Neither calculated nor measured, every value below is a machine-learned model's estimate of what the named method would find. Some random noise has been added.

The ML-predicted r2SCAN prediction for the segregation energy (dopant energy at the best interface site minus that inside the semiconductor) of TiNi2Ga on Si(111) with the Fe interstitial at the interface (remark: an idealized interface) is -1.2 eV.
With ML-predicted r2SCAN, the best-site segregation energy (interface minus semiconductor interior) for interstitial vanadium at the interface of Y3Si5 on SiGe(110) (remark: an idealized interface) is -1.6 eV.
The table lists the ML-predicted r2SCAN segregation energy (dopant energy at the best interface site minus that inside the semiconductor) for the N interstitial at the buried interface of Yb3Ge5-covered Si(111) (remark: an idealized interface) as -2.4 eV.
[ML-predicted r2SCAN] The interface segregation energy for one Ga atom in place of a host Si atom at the plane of contact between NiP3 (relaxed from COD 1526484) and Si(110) (remark: an idealized interface) is -0.84 eV.
At the ML-predicted r2SCAN level, the segregation energy per atom (most stable interface position minus a position inside the semiconductor) for In substituting for Si at the junction of Ti2AlN (MAX phase) and Si(110) (remark: an idealized interface) is -1.7 eV.
Within the ML-predicted r2SCAN approximation, the minimum segregation energy (interface minus semiconductor interior, at the most favourable site) for a substitutional Sb atom in the interfacial region of Zr/Ge(001) (remark: an idealized interface) takes the value about -1.3 eV.
The ML-predicted r2SCAN data give the dopant segregation energy for interstitial Na at the interface between Pd5B2 (relaxed from COD 1525620) and Si(111) (remark: an idealized interface) as about -2.6 eV.
If ML-predicted r2SCAN is used for an extra Fe atom between lattice sites at the boundary between Ge(001) and a film of Sr (remark: an idealized interface), the resulting energy of segregation (dopant at the optimal interface site minus dopant in the semiconductor) is about -1.82 eV.
Modelling a single Nb interstitial at the interface of Pd on SiGe(110) (remark: an idealized interface) with ML-predicted r2SCAN, one finds that the interface segregation energy (referenced to the dopant inside the semiconductor, negative if the best interface site attracts it) is -2.0 eV.
The predicted interface segregation energy (referenced to the dopant inside the semiconductor, negative if the best interface site attracts it) for an interface between amorphous Ta0.7Ga0.3O2.2 and Si(001) containing the Cr_i defect (remark: an idealized interface; a learned potential made the glass), using ML-predicted r2SCAN, is -0.81 eV.
The dopant segregation energy (positive if the dopant prefers the semiconductor interior to every interface site) for the Se-on-Si substitution at the interface of Ta (bcc) on Si(110) (remark: an idealized interface), according to ML-predicted r2SCAN, is -1.9 eV.
